Estimates only: a machine-learned model predicted what each named method would give, and no value below is a calculation or measurement. Some random noise has been added.

The entry for fluorine at an interstitial site located at the SiGe(001)/alpha-FeSi2 boundary (remark: an idealized interface) records the surrogate r2SCAN meta-GGA dopant segregation energy (positive if the dopant prefers the semiconductor interior to every interface site) as about -3.0 eV.
Density functional theory with surrogate HSE06 hybrid DFT puts the binding energy (positive if they attract) (between neutral defects) for a pair made of scandium incorporated on the zinc sublattice and titanium incorporated on the zinc sublattice in cubic ZnTe at about 0.6 eV.
With the surrogate r2SCAN meta-GGA functional, the relaxed adhesion energy (work per area to split the interface, minimized over which surface keeps the impurity) for the CuPd(110)/Sr-terminated SrVO3(001) stack with 1.2e15 atoms/cm² of chlorine between the layers (remark: not checked against measurements) works out to 0.96 J m-2.
Surrogate r2SCAN meta-GGA predicts the interfacial dopant segregation energy for an extra zirconium atom between lattice sites at an interface site in the Nb3Ge/Ge(110) stack (remark: an idealized interface) to be about -3.08 eV.
The surrogate HSE06 hybrid DFT number for the binding energy Eb (neutral pair from neutral constituents, isolated defects minus complex) of interstitial titanium next to interstitial boron in zinc oxide is 1.1 eV.
Note on a complex of substitutional B on the In site and substitutional Ba on the In site (B(In)–Ba(In)) in zinc blende InP (F-43m): complex binding energy (energy released on pairing) for neutral defects with surrogate HSE06 hybrid DFT is about 0.5 eV.
Going by surrogate r2SCAN+rVV10, the interfacial work of separation for a film of Ca(001) on Hf-terminated HfB2(0001) with 1.33 ML of sulfur at the interface (remark: this method has passed no lab check, and failed one on pairs that react) should be 1.9 J m-2.
